Estimates, from a fitted model

Table. ML-estimated forbidden gap [electron-volts].
Tl₆FeTe₂O₁₀ is 2.17
Gd₃NiInS₇ is 1.83
KTa₃(SO₆)₂ is 4.01
fergusonite praseodymium niobate is 4.53
trigonal Tl₂Ge(AsS₃)₂ (P-3) is 1.94
orthorhombic K₀.₇₃Sr₀.₉₉₈Ce₀.₀₀₁PO₄.₂₇₁ (Pnma) is 7.50
Ge3As3Ir is 0.83
SbNO is 2.59
Rb2.1Te0.9Ti2Br9 is 1.59
Ge₀.₉₂Sn₀.₀₈O₂ is 4.44
ordered TlTe₀.₅Se₁.₅ is 1.13
Li₂La₂Fe₂WO₁₀ is 2.17
Cs₀.₅K₁.₅Li₂SiO₄ is 6.11
sodium tetrathiotantalate is 3.08
Ca₁.₄Mg₀.₆Si is 0.92
Fe₄Bi₃S₈I is 0.68
HfK₄S₄ is 3.32
Cs3Nb2Se9 is 1.66
MnTe₁.₇Se₀.₃ is 0.75
Eu₀.₉₆Sr₀.₀₄Zn₂As₂ is 1.10
CsMg₀.₂W₁.₈S₆ is 1.69
rhombohedral ZnRh₀.₀₁Pt₀.₉₉F₆ (R-3) is 3.17
CuP₁.₉₄As₀.₀₆ is 1.47
Cs₂In₂Te₅ is 1.52
Co₀.₅Zn₀.₅Se₁.₈₈ is 0.94
Cs₉Nd₁₃S₂₄ is 3.38
Ba₀.₀₃Sr₃.₉₇Fe₄O₁₁ is 1.31
K3BiPtSe4 is 1.28
SrTeS₃ is 2.02
LaBS₂.₃₆Se₀.₆₄ is 2.70
Ba0.05Sr0.95BiClO2 is 3.54
Si₀.₈₇₄Ge₀.₀₇₆Se is 1.79